Learned estimates of DFT results for real and hypothetical materials (not simulated directly).

[ML-DFT-r2SCAN] tetragonal SrCo2Si2 (I4/mmm, #139): bulk resistivity at room temperature = 14.6 μΩ cm
[ML-DFT-r2SCAN] Ni3Al2Se2 (R-3m): bulk resistivity at room temperature = 32.3 μΩ cm